Surrogate-model predictions

## cubic LaCd(100)/orthorhombic Y$_4$C$_5$(110) interface
ML-r2SCAN+rVV10 results
work of separation: 1.82 J m-2

## bcc Na(110)/tetragonal Nb$_3$Si$_2$(100) interface
ML-r2SCAN+rVV10 results
work of separation: 1.26 J m-2

## cubic ScPt(110)/cubic GaN(110) interface
ML-r2SCAN+rVV10 results
remark: this method failed a lab check: work of separation
work of separation: 3.59 J m-2

## Pna21 ZnSiN2(100) on Fm-3m ScN(100)
ML-r2SCAN+rVV10 results
work of separation: 1.66 J m-2

## monoclinic ZnV$_2$O$_6$(001)/hexagonal Na$_3$Sb(10-10) interface
ML-r2SCAN+rVV10 results
work of separation: 0.88 J m-2

## cubic TiW(100) [bcc (100)]/CsCl-type YbIn(111) interface
ML-r2SCAN+rVV10 results
work of separation: 2.9 J m-2

## tetragonal TiH$_2$(101)/hexagonal SrIn$_2$P$_2$(0001) interface
ML-r2SCAN+rVV10 results
remark: this method failed a lab check: work of separation
work of separation: 1.58 J m-2

## hexagonal Sm(0001)/cubic GaP(110) interface
ML-r2SCAN+rVV10 results
remark: this method failed a lab check: work of separation
work of separation: 2.25 J m-2